Output of a DFT surrogate (not first-principles results)

glassy LaScTaON (13.7 at.% La, 12.2 at.% Sc, 11.1 at.% Ta, 56.1 at.% O and 6.9 at.% N) was studied in ML-r²SCAN+rVV10 (remark: a learned potential made the glass), where its density equals 6.43 g/cc.
Within ML-r²SCAN+rVV10, amorphous Ta72Na16Ti12 oxide (remark: a learned potential made the glass) is found to have a density of 6.78 g/cc.
Within ML-DFT-r2SCAN, amorphous Co50B24Si15Al11 (remark: a learned potential made the glass) is found to have a density of 6.66 g/cc.
Within ML-r²SCAN+rVV10, glassy tellurium bismuth zirconium oxide (Te0.51Bi0.43Zr0.06O1.785) (remark: a learned potential made the glass) is found to have a density of 6.83 g/cc.